orthorhombic BaFe2Ga3 (010) (space group Cmcm) was studied in ML-DFT (r2SCAN), where its ΔE_ads(NH3) at the r²SCAN level equals -0.74 eV. The (2-1-13) surface of PbScS3 (space group R-3) was studied in ML-DFT (r2SCAN), where its ΔE_ads(CO) at the r²SCAN level equals -0.51 eV. Within ML-DFT (r2SCAN), the (001) surface of La3CoRu (space group P21/m) is found to have a H adsorption energy (r2SCAN) of -0.83 eV. The (001) surface of TiTaMo6 (space group P4/mmm) was studied in ML-RPBE, where its DFT-RPBE adsorption energy E_ads of N equals -1.98 eV. The (100) surface of Ti4Br3 (space group I4/mmm) was studied in ML-RPBE, where its DFT-RPBE adsorption energy E_ads of H equals -0.38 eV. The (100) surface of TbMnO3 (space group Pnma) was studied in an ML model of the study of adsorption in HSE06 (starting from r2SCAN's structures), where its ΔE_ads(NH3) at the HSE06 level equals -1.02 eV. orthorhombic LiGeNbO5 (102) (space group Pnma) was studied in an ML model of the study of adsorption in HSE06 (starting from r2SCAN's structures), where its HSE06 ΔE_ads(H) equals -0.33 eV. orthorhombic PdMgNi (170) (space group Cmcm) was studied in ML-RPBE, where its DFT-RPBE adsorption energy E_ads of H equals -0.47 eV. hexagonal TaCoRu (10-11) (space group P6_3/mmc) was studied in ML-BEEF-vdW, on RPBE's structures, where its energy of adsorption E_ad of nitrogen at the BEEF-vdW level equals -1.39 eV. orthorhombic TcRu6Ga5 (001) (space group Immm) was studied in ML-RPBE, where its RPBE E_ad(OOH) equals 3.35 eV. The (116) surface of SmPd2Ga2 (space group I4/mmm) was studied in ML-RPBE, where its RPBE E_ad(CO) equals -0.75 eV. Within an ML model of the study of adsorption in HSE06+D4 (starting from r2SCAN's structures), hexagonal SrZr3N4 (0001) (space group P6_3/mmc) is found to have an E_ads(H) from HSE06+D4 of -0.93 eV. The (111) surface of FeGa6 (space group Cmcm) was studied in ML-RPBE, where its DFT-RPBE adsorption energy E_ads of O equals -0.16 eV. Within ML-BEEF-vdW, on RPBE's structures, hexagonal V4GeC2S (10-10) (space group P-6m2) is found to have an energy of adsorption E_ad of hydrogen at the BEEF-vdW level of -0.05 eV. Within ML-RPBE, cubic Ti3NB (100) (space group Pm-3m) is found to have a DFT-RPBE adsorption energy E_ads of H of -0.76 eV. Within ML-RPBE, tetragonal MnCo5Ga2 (100) (space group I4/mmm) is found to have a DFT-RPBE adsorption energy E_ads of H of -0.58 eV. tetragonal SrSnP2 (110) (space group I-42d) was studied in ML-RPBE, where its DFT-RPBE adsorption energy E_ads of N equals 0.47 eV. Within ML-BEEF-vdW, on RPBE's structures, monoclinic Ca2Mn3Si4SbPd3Pt3 (001) (space group C2/m) is found to have a ΔE_COOH* (BEEF-vdW) of -1.07 eV. The (310) surface of Y2CrO6 (space group C2/c) was studied in an ML model of the study of adsorption in HSE06+D4 (starting from r2SCAN's structures), where its E_ads(O) from HSE06+D4 equals 2.86 eV. Within an ML model of the study of adsorption in HSE06 (starting from r2SCAN's structures), monoclinic Na5Nb12N20 (100) (space group C2/m) is found to have a HSE06 ΔE_ads(O) of 0.48 eV. Within ML-RPBE, orthorhombic TmCrGe (105) (space group Imma) is found to have a DFT-RPBE adsorption energy E_ads of H of -0.74 eV. Within ML-RPBE, monoclinic La4GeIr3 (100) (space group P2_1/m) is found to have a DFT-RPBE adsorption energy E_ads of S of -2.69 eV. orthorhombic AlGeAs (301) (space group Imm2) was studied in ML-RPBE, where its RPBE E_ad(CH3) equals 0.52 eV. hexagonal Sr3MoIrW (10-10) (space group P6_3/mmc) was studied in ML-RPBE, where its DFT-RPBE adsorption energy E_ads of H equals -0.50 eV. Within ML-BEEF-vdW, on RPBE's structures, triclinic Lu34GaAu33O (001) (space group P1) is found to have an energy of adsorption E_ad of hydrogen at the BEEF-vdW level of -0.40 eV. hexagonal Cs3Fe2F9 (10-10) (space group P6_3/mmc) was studied in ML-RPBE, where its DFT-RPBE adsorption energy E_ads of H equals 0.36 eV. Within an ML model of the study of adsorption in HSE06+D4 (starting from r2SCAN+rVV10's structures), triclinic ordered InSb0.5As0.5 (103) (space group P-1) is found to have a ΔE_ads(CO) at the HSE06-D4 level of -0.31 eV. tetragonal SrAu2GaSn (103) (space group P4/nmm) was studied in an ML model of the study of adsorption in HSE06+D4 (starting from r2SCAN's structures), where its E_ads(H) from HSE06+D4 equals -0.17 eV. Within an ML model of the study of adsorption in HSE06 (starting from r2SCAN's structures), triclinic Na4CrH2SN2O6 (100) (space group P-1) is found to have a ΔE_ads(OH) at the HSE06 level of 0.87 eV. orthorhombic Tb2NiSn (100) (space group Pmn2_1) was studied in ML-RPBE, where its DFT-RPBE adsorption energy E_ads of H equals -0.83 eV. trigonal GaIr2Zn6 (10-10) (space group P321) was studied in ML-RPBE, where its DFT-RPBE adsorption energy E_ads of H equals -0.29 eV. hexagonal Tb2Co9B6 (10-10) (space group P6/mmm) was studied in ML-DFT (r2SCAN), where its H adsorption energy (r2SCAN) equals -1.13 eV.